Predictions of a model fitted to DFT for real and hypothetical materials:

ML-r²SCAN+rVV10 run on bilayer AlTe2O5(OH) (remark: this method failed a lab check) finished: separation work = 0.426 J/m^2
ML-r²SCAN run on SmRuAl11 (space group C2/m) finished: Drude plasma energy ħΩ_p = 4.83 eV
ML-HSE run on Cu2 S2 Sr1 (space group I4/mmm), (103) surface, from the bulk band edges finished: ionisation energy = 4.48 eV
ML-r²SCAN run on amorphous SiO2/HfO2 with an oxide layer of 75% Y and 25% W (remark: a learned potential made the glass; this method failed a lab check; the HfO2 is largely crystalline) finished: gate threshold voltage shift = -0.298 V
ML-HSE06 with spin–orbit coupling run on interface of AlGaAs (Al content 93.75%) with AlGaAs (Al content 6.25%) on a (001) GaAs substrate (remark: this method failed a lab check) finished: band offset VBM(first layer) − VBM(second layer) = -0.52 eV
ML-r²SCAN with HSE06's shift run on a-Nb0.3La0.28Hf0.26Sr0.16O1.85 (remark: a learned potential made the glass; this method failed a lab check) finished: predicted Tauc bandgap Eg = 4.69 eV
ML-r²SCAN run on Ir3 Si1 Zn2 (space group P-3m1) finished: predicted band gap = 0.00 eV
ML-r²SCAN+rVV10 run on a-Na0.43Si0.4Zr0.17O1.355 (remark: a learned potential made the glass) finished: formation energy E_f = -2.88 eV atom⁻¹
ML-r²SCAN+rVV10 run on F3 Fr3 O2 Zn2 (space group P2_1) finished: formation energy from the elements = -2.19 eV atom⁻¹
ML-r²SCAN run on Bi1 Mn3 (space group P6_3/mmc), (10-10) surface finished: WF = 4.18 eV
ML-r²SCAN+rVV10 run on a-H14P86 (1.986 g/cc) (remark: a learned potential made the glass) finished: formation energy E_f = 0.17 eV atom⁻¹
ML-r²SCAN run on scandium (space group Im-3m), Pt in dilute solid solution finished: solution enthalpy referenced to the pure solute element = -2.36 eV
ML-r²SCAN run on As4 Ba3 Cd2 Cu2 (space group P-3m1), interchange of one Cd atom and one Cu atom, charge: 0 finished: formation energy of a close antisite pair = 0.50 eV
ML-r²SCAN+rVV10 with HSE06 band edges run on cubic BP(111)B grown on rhombohedral KHoS2(0001) (remark: 4f levels left out) finished: band offset VBM(film) − VBM(substrate) = -0.34 eV
ML-HSE06 with spin–orbit coupling run on GaAs0.5625Sb0.4375/GaAs0.375P0.625 on AlAs0.875P0.125(110) (remark: this method failed a lab check) finished: band offset CBM(second layer) − CBM(first layer) = 0.19 eV
ML-HSE run on S4 Sr1 Tl2 U1 (space group P2/m), (011) surface, from the bulk band edges finished: ionisation energy = 4.81 eV